Surrogate-model predictions

With ML-predicted r2SCAN+rVV10, we obtain for Pd(111)/quartz-type SiO2(0001) (remark: this method failed a lab check: a work of adhesion's change between two substrates) an ideal work of separation of 0.42 J/m².

With ML-predicted r2SCAN+rVV10, we obtain for a NiSi(001)/CaTi2O4(021) junction an ideal work of separation of 2.93 J/m².

Calculations on I4/mmm WSi2(101) on I4/mmm TiH2(101) with ML-predicted r2SCAN+rVV10 yield an ideal work of separation of 2.58 J/m².

With ML-predicted r2SCAN+rVV10, we obtain for a Ti3Al(10-10)/VN(100) junction an ideal work of separation of 3.68 J/m².

Calculations on Ba(110)/Y2SiO5(001) with ML-predicted r2SCAN+rVV10 (remark: this method failed a lab check: a work of adhesion's change between two substrates) yield an ideal work of separation of 1.03 J/m².

Calculations on a Nb4N5(001)/Nb(110) junction with ML-predicted r2SCAN+rVV10 yield an ideal work of separation of 3.67 J/m².

With ML-predicted r2SCAN+rVV10, we obtain for Ima2 Ba2In2O5(100) on F-43m LiAlSi(100) an ideal work of separation of 4.46 J/m².

Calculations on a PdAs2(100)/RuP2(101) junction with ML-predicted r2SCAN+rVV10 (remark: this method failed a lab check: work of separation) yield an ideal work of separation of 2.65 J/m².

With ML-predicted r2SCAN+rVV10, we obtain for a TaS3(10-2)/Pb(100) junction an ideal work of separation of 0.35 J/m².

With ML-predicted r2SCAN+rVV10, we obtain for a Ni3C(10-14)/CuRhO2(10-14) junction (remark: this method failed a lab check: work of separation) an ideal work of separation of 3.01 J/m².

Calculations on Pm-3m CuAu3(110) on P-3m1 Ba3MgNb2O9(11-20) with ML-predicted r2SCAN+rVV10 (remark: this method failed a lab check: work of separation) yield an ideal work of separation of 1.21 J/m².

With ML-predicted r2SCAN+rVV10, we obtain for Be(0001)/Sr-terminated SrVO3(001) (remark: this method has passed no lab check, and failed one on pairs that react) an ideal work of separation of 1.09 J/m².

With ML-predicted r2SCAN+rVV10, we obtain for a BaAg2(011)/ZrCoBi(110) junction (remark: this method failed a lab check: work of separation) an ideal work of separation of 1.62 J/m².

Calculations on a FeNi3(100)/Cu2CdSnS4(001) junction with ML-predicted r2SCAN+rVV10 (remark: this method failed a lab check: work of separation) yield an ideal work of separation of 2.66 J/m².

With ML-predicted r2SCAN+rVV10, we obtain for a ThGe(100)/LiGa(100) junction an ideal work of separation of 1.68 J/m².

With ML-predicted r2SCAN+rVV10, we obtain for a Rb2PtS2(001)/ThOSe(001) junction an ideal work of separation of 0.39 J/m².

Calculations on Pm-3n Mo3Ga(100) on Fd-3m TiW(100) [bcc (100)] with ML-predicted r2SCAN+rVV10 yield an ideal work of separation of 4.7 J/m².

Calculations on a TiSi2(111) [Fddd]/Rh(110) junction with ML-predicted r2SCAN+rVV10 yield an ideal work of separation of 5.23 J/m².

With ML-predicted r2SCAN+rVV10, we obtain for a SrSn(001)/Cu2ZnSiS4(010) junction (remark: this method failed a lab check: work of separation) an ideal work of separation of 0.81 J/m².

Calculations on Pm-3m Ni3Ge(100) on P6422 TaSi2(10-11) with ML-predicted r2SCAN+rVV10 yield an ideal work of separation of 5.45 J/m².

Calculations on a BeF2(10-10)/TlSbTe2(0001) junction with ML-predicted r2SCAN+rVV10 yield an ideal work of separation of 0.3 J/m².

With ML-predicted r2SCAN+rVV10, we obtain for a CdGeAs2(100)/CrN(100) junction an ideal work of separation of 0.98 J/m².

Calculations on a CrB(111)/ZrTe5(010) junction with ML-predicted r2SCAN+rVV10 yield an ideal work of separation of 0.74 J/m².

With ML-predicted r2SCAN+rVV10, we obtain for a NbP(001)/Pd4S(110) junction an ideal work of separation of 4.18 J/m².

With ML-predicted r2SCAN+rVV10, we obtain for a Pt(111)/Sb2Te(0001) junction an ideal work of separation of 2.15 J/m².

Calculations on a LuPd(110)/Ta2O5(100) junction with ML-predicted r2SCAN+rVV10 (remark: this method failed a lab check: work of separation) yield an ideal work of separation of 2.01 J/m².

With ML-predicted r2SCAN+rVV10, we obtain for an IrO2(100)/Ru2B3(10-10) junction an ideal work of separation of 3.6 J/m².

With ML-predicted r2SCAN+rVV10, we obtain for a Nb(110)/Ti(0001) junction an ideal work of separation of 4.41 J/m².

Calculations on R-3m Y2C(10-14) on Pm-3n Nb3Au(100) with ML-predicted r2SCAN+rVV10 yield an ideal work of separation of 2.87 J/m².

With ML-predicted r2SCAN+rVV10, we obtain for a FePt(001)/ZrS(001) junction an ideal work of separation of 2.27 J/m².

With ML-predicted r2SCAN+rVV10, we obtain for a TmN(100)/ScAlO3(100) junction an ideal work of separation of 1.25 J/m².

Calculations on an AgGaTe2(110)/RbI(100) junction with ML-predicted r2SCAN+rVV10 yield an ideal work of separation of 0.18 J/m².